Approximate values from a learned model.

[ML-r2SCAN meta-GGA] amorphous Ta0.65Hf0.18Si0.17 (remark: a learned potential made the glass): density = 14.26 g/cm^3
[ML-r2SCAN+rVV10] amorphous Si52Al29B19 oxide (remark: a learned potential made the glass): density = 2.29 g/cm^3